Estimates for ideal, clean interfaces

crystal & functional & remark & work of separation [J/m²] \\
\hline
MgPd(111)/niobium-tin(100) interface & ML-estimated r2SCAN+rVV10 & - & 3.39 \\
Pt3Ge2(101)/strontium tungstate (112) interface & ML-estimated r2SCAN+rVV10 & this method failed a lab check: work of separation & 0.63 \\
Cmcm Hf3AlN(001) on Fd-3m LiZn(111) & ML-estimated r2SCAN+rVV10 & - & 2.17 \\
LaZn5(0001)/Ta2AlC(0001) interface & ML-estimated r2SCAN+rVV10 & - & 4.36 \\
indium oxyfluoride (101)/lanthanum yttrium oxide (001) interface & ML-estimated r2SCAN+rVV10 & - & 2.03 \\
scandium trialuminide (100)/platinum(100) interface & ML-estimated r2SCAN+rVV10 & - & 6.46 \\
Cmcm CrB(111) on I4/mmm TaNi2(001) & ML-estimated r2SCAN+rVV10 & - & 4.73 \\
BaAg2(112)/titanium nitride (100) interface & ML-estimated r2SCAN+rVV10 & - & 1.04 \\
dirhodium phosphide (110)/nickel subsulfide (10-11) interface & ML-estimated r2SCAN+rVV10 & - & 1.88 \\
CoSn(10-10)/RbTmO2(10-11) interface & ML-estimated r2SCAN+rVV10 & this method failed a lab check: work of separation & 0.83 \\
magnesium bismuthate (110)/potassium hexachlorostannate (110) interface & ML-estimated r2SCAN+rVV10 & - & 0.39 \\
P-3m1 PtTe2(0001) on Fm-3m AcH2(111) & ML-estimated r2SCAN+rVV10 & - & 1.63 \\
Pm-3m YZn(100) on I41/a CaZnF4(101) & ML-estimated r2SCAN+rVV10 & this method failed a lab check: work of separation & 2.55 \\
titanium disilicide (001) [Fddd]/AuSn(10-11) interface & ML-estimated r2SCAN+rVV10 & - & 2.14 \\
Hf5Ge3(0001)/YCuS2(001) interface & ML-estimated r2SCAN+rVV10 & this method failed a lab check: work of separation & 1.5 \\
Fm-3m Au(111) on P-3m1 Ag2F(10-10) & ML-estimated r2SCAN+rVV10 & - & 1.45 \\